These calculated values have been blurred a little, so none is exact.

Density functional theory with approximate HSE06 + SOC puts the hole barrier from the first layer into the second for the In$_{0.125}$Al$_{0.875}$As$_{0.1875}$P$_{0.4375}$Sb$_{0.375}$–InAlAs (In fraction 0.4375) heterointerface, strained to InP (001) at 0.13 eV.
Applied to $\mathrm{N_{O}}$–$\mathrm{Zr_{La}}$ in hexagonal lanthanum oxide, approximate HSE06 gives the binding energy (positive if they attract) (Fermi level at the conduction band's bottom) as 0.2 eV.
For the migration barrier (in all three dimensions) for diffusion of interstitial In in cuprite cuprous oxide (+1 charge state), the approximate r²SCAN value is 0.34 eV.
Within the approximate r²SCAN approximation, the activation energy of diffusion for Pt migration by the vacancy mechanism in W (Im-3m, bcc, on W's site, paired with a vacancy of W) takes the value 4.7 eV.
Note on $\mathrm{Al_{Ga}}$–$\mathrm{Zn_{Ga}}$ in monoclinic gallium oxide: transition level below conduction band (0/-1) with approximate HSE06 is 3.03 eV.
The hole barrier for the interface between amorphous Hf$_{0.7}$Ga$_{0.3}$O$_{1.85}$ and Si$_3$Ge (remark: a learned potential made the glass; this method failed its lab check), according to approximate r²SCAN with hybrid band edges, is about 3.2 eV.
Within the approximate HSE06 (Ansatz, unrelaxed, k points: 2) approximation, the shift of the electron barrier for sample 16 of silicon contacted by amorphous Ti$_{0.50}$Si$_{0.50}$ with the Si atom at site 2 of plane 2 (adjacent to 1 Ti and 3 Si) replaced by B takes the value about 0.38 eV.
Property: binding energy (positive if they attract) (between neutral defects); system: C on O's site next to Cl on O's site in α-Al2O3 (R-3c); approximate HSE06 value: about 5.29 eV.
This section concerns substitutional Tl on Ge or Si sites at the Si$_{0.5}$Ge$_{0.5}$/Si(111) interface (incorporated dose: 1.95x10^14 at/cm2) (remark: the alloy is an ordered stand-in), whose segregation energy (from the interior of Si0.5Ge0.5) in approximate HSE06 is 0.02 eV.
Next is nitrogen in tantalum at 600 K, where approximate r²SCAN puts the segregation energy at the deepest site at about -0.74 eV.
